crystal; space group; functional; result
Sr2GeO3; P3; ML-r2SCAN meta-GGA; isotopically pure average lattice thermal conductivity at 300 K (r2SCAN, BTE) 2.39 W/(m·K)
IrGa2Te6; P-31m; ML-HSE06 hybrid DFT; predicted band gap 0.00 eV